Estimated by a model fitted to DFT

The V_Hf-Na_i complex in monoclinic HfO2 [P21/c] was studied in surrogate hybrid DFT (HSE06), where its pair binding energy for (V_Hf-Na_i)′ from V_Hf′′ + Na_i• (positive = bound) equals 2.96 eV.